A fitted model's guesses for known or invented materials.

With ML-r2SCAN meta-GGA, we obtain for LaScPd2Sn2 (P-3m1) a universal anisotropic index of 0.56. Calculations on C14H14N2Na2O5 (Pc) with ML-r2SCAN+rVV10 yield a universal anisotropic index of 1.98. Calculations on Na2NiS2 (Ibam) with ML-r2SCAN meta-GGA yield a universal anisotropic index of 1.80. Calculations on In4Se3 (Pnnm) with ML-r2SCAN meta-GGA yield a universal anisotropic index of 0.60. With ML-r2SCAN meta-GGA, we obtain for Sc6PtBi2 (P-62m) a universal anisotropic index of 0.264. Calculations on Gd2GeO2S3 (Pnma) with ML-r2SCAN meta-GGA yield a universal anisotropic index of 0.159. Calculations on Cs5Au6 (P4/mmm) with ML-r2SCAN meta-GGA yield a universal anisotropic index of 0.33. Calculations on CsSn2VF8 (P-1) with ML-r2SCAN+U yield a universal anisotropic index of 1.91. With ML-r2SCAN meta-GGA, we obtain for Sr2GaSbS5 (Cmc21) a universal anisotropic index of 0.62. With ML-r2SCAN meta-GGA, we obtain for Li12La3AgTe14Rh6 (Pmmm) a universal anisotropic index of 0.45. With ML-r2SCAN+U, we obtain for TaNbPO6 (P-31c) a universal anisotropic index of 0.63. With ML-r2SCAN meta-GGA, we obtain for AlZn3Cu8I16 (C2/m) a universal anisotropic index of 0.61. With ML-r2SCAN meta-GGA, we obtain for V5Mo3 (Cmmm) a universal anisotropic index of 2.04. Calculations on K2TiO2Se (Cmcm) with ML-r2SCAN meta-GGA yield a universal anisotropic index of 3.7. With ML-r2SCAN meta-GGA, we obtain for La4Sc2Pd2O13 (Fd-3m) a universal anisotropic index of 0.0184. With ML-r2SCAN meta-GGA, we obtain for ZrPdAgAl (F-43m) a universal anisotropic index of 3.2.